| Crystal | Symmetry | Functional | Maximum phonon wavenumber [1/cm] |
|---|---|---|---|
| Ag4SiS4 | C2, monoclinic | ML-r2SCAN meta-GGA | 541 |